Estimates, from a fitted model

Table. ML-estimated ε_0.
CsRh5S8, 15.3
MoO6SZn (P21212), 10.4
SeF4 (selenium tetrafluoride), 7.0
Br3La3MoO6, 16.2
Cl3InO9, 6.8
Cu3GeNiO14Ti4, 56
Si4GeP4H4O2 (C2/c), 7.6
PbTi0.22Hf0.78O3, 119
ordered InI1.5Br1.5, 8.5
BaCaMo2O8, 9.8
I8K2PtSn, 8.4
Ag3PS3 (R3c), 15.6
As3GeNa2O14Ru2, 9.1
La2CoIr0.45Ti0.55O6, 25.8
Na2O4PtZn (Pmn21), 10.4
AgN2Nb, 35.5